formula & symmetry & case & method & remark & (0/1-) charge transition level above the VBM [eV] \\
\hline
Ra$_2$Sc(CO$_3$)$_2$F$_3$ & C2/c, monoclinic & Mg-on-Sc substitution & ML-r2SCAN with HSE06 band edges & further charges may be stable & 1.76 \\
Na$_4$Y$_3$ScO$_8$ (sodium yttrium scandium oxide) & R-3m, rhombohedral & Zr-on-Sc substitution & ML-HSE06 & further charges may be stable & 5.42 \\
BAsO4 & P3121 & Mg on B's site & ML-DD-RSH-CAM & further charges may be stable & 2.80 \\
Be$_2$SnSiAs$_4$ & I-4, tetragonal & Cu-on-Be substitution & ML-HSE06 & further charges may be stable & 0.15 \\
Ca(SCN)$_2$ & C2/c, monoclinic & P-on-S substitution & ML-r2SCAN with HSE06 band edges & further charges may be stable & 2.21 \\
K$_2$SSn$_6$ & P2$_1$/c, monoclinic & interstitial H atom & ML-r2SCAN+rVV10 with HSE06 band edges & further charges may be stable & 0.44 \\
manganoquadratite (AgMnAsS$_3$) & - & Cl-on-S substitution & ML-r2SCAN+rVV10 with HSE06 band edges & further charges may be stable & 1.29 \\
ZnSnO$_3$ (zinc tin oxide) & R3c, rhombohedral & C-on-O substitution & ML-r2SCAN with HSE06 band edges & further charges may be stable & 2.87 \\
Ca$_3$B$_2$N$_4$ & Pnnm, orthorhombic & Li-on-Ca substitution & ML-r2SCAN with HSE06 band edges & further charges may be stable & 0.52 \\
SrMoO4 & P21/c & interstitial H & ML-HSE06 & further charges may be stable & 5.01 \\
Hf$_3$ZrO$_8$ (hafnium zirconium oxide) & P1, triclinic & Sc-on-Zr substitution & ML-HSE06 & further charges may be stable & 0.69 \\
CdSbS$_2$Cl & Pnma, orthorhombic & Fe-on-Sb substitution & ML-r2SCAN with HSE06 band edges & further charges may be stable & 1.16 \\
KCu$_3$Se$_2$ (potassium copper selenide) & C2/m, monoclinic & missing Se atom & ML-r2SCAN+rVV10 with HSE06 band edges & further charges may be stable & 1.00 \\
HfO$_2$ (hafnium oxide) & P2$_1$/c, monoclinic & vanadium-on-Hf substitution & ML-PBE0 & further charges may be stable & 2.47 \\
TlTa$_3$O$_9$ (thallium tantalum oxide) & P2$_1$/m, monoclinic & missing O atom & ML-HSE06 & further charges may be stable & 2.83 \\
Ag$_2$MgGeS$_4$ & Aea2, orthorhombic & Mg-on-Ge antisite defect & ML-HSE06 & further charges may be stable & 0.54 \\
Au2O(SeO3)2 & Pba2 & N on O's site & ML-HSE06 & further charges may be stable & 2.08 \\
Na2MgBr4 & Cmmm & Cu on Mg's site & ML-HSE06 & further charges may be stable & 2.59 \\
ScSbTe$_3$ & Pnma, orthorhombic & Si-on-Sb substitution & ML-r2SCAN+rVV10 with HSE06 band edges & further charges may be stable & 0.19 \\
Ag$_2$PbSnS$_4$ (silver lead tin sulfide) & I-4, tetragonal & missing Pb atom & ML-r2SCAN with HSE06 band edges & further charges may be stable & 0.18 \\
In$_2$AsP & I-42d, tetragonal & C-on-P substitution & ML-r2SCAN+rVV10 with HSE06 band edges & further charges may be stable & 0.02 \\
KDyS2 & R-3m & P on S's site & ML-r2SCAN+rVV10 with HSE06 band edges & further charges may be stable; 4f levels left out & 1.29 \\
BaAg$_2$SnSeS$_3$ & P1, triclinic & Co-on-Se substitution & ML-r2SCAN+rVV10 with HSE06 band edges & further charges may be stable & 0.49 \\
InAl$_4$Sb$_5$ (indium aluminum antimonide) & Imm2, orthorhombic & Si-on-Al substitution & ML-HSE06 & further charges may be stable & 1.41 \\